Calculated results with some random noise added

wurtzite GaN, C at a N site paired with a Li atom at an interstitial site / approximate HSE06 / +1/0 level relative to the VBM: 0.4 eV
α-Al2O3 (R-3c), Hf on Al's site next to N on O's site / approximate HSE06 (remark: Hf_Al–N_O(+4) may not be converged) / ε(+4/+2) referenced to the valence band edge: 0.03 eV
monoclinic HfO2, nearest-neighbor pair of Y at a Hf site and Al on the Hf site / approximate HSE06 (remark: the host may rearrange around Al_Hf–Y_Hf(0)) / 0/-2 level relative to the VBM: 1.06 eV
diamond cubic Si (Fd-3m), palladium on the silicon site / approximate HSE06 / transition level for 0/-1 relative to the VBM: 0.76 eV